Machine-learning estimates, not calculations

A vacancy on the O site paired with a Na atom at an interstitial site in polar orthorhombic HfO2 was studied in ML-estimated HSE06 (remark: shallow levels aren't counted), where its transition level for -1/-3 relative to the VBM equals 5.82 eV.
A V_Al vacancy beside As substituting for O in θ-Al2O3 was studied in ML-predicted HSE06 (remark: shallow levels aren't counted), where its ε(-3/-4) above the valence band maximum equals 5 eV.
Within ML-estimated HSE06, the Be_i-Fe_i pair in 4H-SiC (remark: shallow levels aren't counted) is found to have a +2/+1 thermodynamic level (from VBM) of 1.62 eV.
Within ML-r2SCAN, diffusing Bi interstitials with charge -1 in zinc-blende AlAs is found to have a migration energy of 1.21 eV.